Estimates for ideal, clean interfaces

At the surrogate r2SCAN+rVV10 level, cubic TaIr₃(100)/cubic TmAu(110) shows a work of separation of 4 J/m².
At the surrogate r2SCAN+rVV10 level, hexagonal AlN(0001)B/rhombohedral CrCl₃(0001) shows a work of separation of 0.5 J/m².
At the surrogate r2SCAN+rVV10 level, hexagonal MnTe(0001)/monoclinic MgWO₄(110) shows a work of separation of 0.7 J/m².
At the surrogate r2SCAN+rVV10 level, P4/nbm BaAl2Te4(100) on Fm-3m KCl(100) shows a work of separation of 0.2 J/m².
At the surrogate r2SCAN+rVV10 level, cubic YSe(100)/cubic ScPt(111) shows a work of separation of 1.9 J/m².
According to surrogate r2SCAN+rVV10, hexagonal MoS₂(0001)/β-YSF(0001) has a work of separation of 0.2 J/m².
According to surrogate r2SCAN+rVV10, Cd(0001) on SiO2(101) (α-cristobalite structure) (remark: this method failed a lab check: a work of adhesion's change between two substrates) has a work of separation of 0.3 J/m².
At the surrogate r2SCAN+rVV10 level, bcc Na(111)/cubic LaSe(100) shows a work of separation of 0.4 J/m².